Values estimated by a neural network for possibly hypothetical materials (not first-principles results)

At the ML-r2SCAN level, a neutral Sn vacancy defect in Sr3SnO4 (space group R3m) (Sn-rich conditions) shows a total magnetic moment change ΔM of 0.00 μB.

At the ML-r2SCAN+rVV10 level, a neutral Pd vacancy defect in K4PdAs2S8 (space group P-1) (Pd-rich conditions) shows a total magnetic moment change ΔM of 0.00 μB.

According to ML-r2SCAN, a neutral Au vacancy in Mn2AuSe4 (space group Fd-3m) (Au-rich) has a total magnetic moment change ΔM of -1.32 μB.

At the ML-r2SCAN level, a neutral Np vacancy defect in ScNpO4 (space group P2/c) (Np-rich conditions) shows a total magnetic moment change ΔM of -1.31 μB.

According to ML-r2SCAN, a neutral Pt vacancy defect in YPt4Sr4 (space group P63/mmc) (Pt-rich conditions) has a total magnetic moment change ΔM of 0.00 μB.

At the ML-r2SCAN+U level, a neutral Cu vacancy defect in MgCoCuF8 (space group P63/mcm) (Cu-rich conditions) shows a total magnetic moment change ΔM of 1.16 μB.

According to ML-r2SCAN, a neutral Pt vacancy in Dy2PtSi3 (space group P4/mmm) (Pt-rich) (remark: 4f moments left out) has a total magnetic moment change ΔM of 0.00 μB.

According to ML-r2SCAN, a neutral vanadium vacancy defect in VNi8 (space group I4/mmm) (V-rich conditions) has a total magnetic moment change ΔM of 1.82 μB.

At the ML-r2SCAN level, a neutral As vacancy defect in LiGa3As2S2 (space group P-4m2) (As-rich conditions) shows a total magnetic moment change ΔM of 0.97 μB.

According to ML-r2SCAN, a neutral Rh vacancy defect in Y20NiPd3Rh16 (space group R-3) (Rh-rich conditions) has a total magnetic moment change ΔM of -0.01 μB.

According to ML-r2SCAN+U, a neutral Mg vacancy defect in MgNi2O4 (space group I41/a) (Mg-rich conditions) has a total magnetic moment change ΔM of -2.39 μB.

At the ML-r2SCAN level, a neutral Si vacancy defect in Mg2SiO4 (space group Pnma) (Si-rich conditions) shows a total magnetic moment change ΔM of 0.01 μB.

At the ML-r2SCAN level, a neutral Be vacancy defect in Be2Sn2As3P (space group C2) (Be-rich conditions) shows a total magnetic moment change ΔM of 0.01 μB.

At the ML-r2SCAN level, a neutral F vacancy defect in Cs2HgF4 (space group I4/mmm) (F-rich conditions) shows a total magnetic moment change ΔM of 0.90 μB.

At the ML-r2SCAN level, a neutral Ga vacancy defect in Hf2ZrRh5Ga2 (space group P4/mbm) (Ga-rich conditions) shows a total magnetic moment change ΔM of 0.00 μB.

According to ML-r2SCAN, a neutral C vacancy defect in Cr3GeC (space group P-421m) (C-rich conditions) has a total magnetic moment change ΔM of 0.67 μB.

At the ML-r2SCAN level, a neutral Si vacancy defect in HfZrSi2 (space group P4/nmm) (Si-rich conditions) shows a total magnetic moment change ΔM of 0.00 μB.

At the ML-r2SCAN level, a neutral Pb vacancy defect in Pt2Pb3Si5 (space group Ibam) (Pb-rich conditions) shows a total magnetic moment change ΔM of 0.00 μB.

According to ML-r2SCAN+rVV10, a neutral Te vacancy defect in La2MoTe3O12 (space group Pnma) (Te-rich conditions) has a total magnetic moment change ΔM of 0.60 μB.

According to ML-r2SCAN, a neutral Pd vacancy defect in MnPd7Sb2Te2 (space group I4/mmm) (Pd-rich conditions) has a total magnetic moment change ΔM of -0.02 μB.

According to ML-r2SCAN, a neutral Sc vacancy in CoSc2S4 (space group C2/m) (Sc-rich) has a total magnetic moment change ΔM of 1.05 μB.

At the ML-r2SCAN level, a neutral Co vacancy defect in CoNi3Ga8 (space group Pm-3m) (Co-rich conditions) shows a total magnetic moment change ΔM of -0.01 μB.

According to ML-r2SCAN, a neutral Y vacancy defect in BaY4Zr4Be3O18 (space group P21) (Y-rich conditions) has a total magnetic moment change ΔM of 1.00 μB.

At the ML-r2SCAN level, a neutral O vacancy defect in SrCaSiO4 (space group P21/c) (O-rich conditions) shows a total magnetic moment change ΔM of 0.01 μB.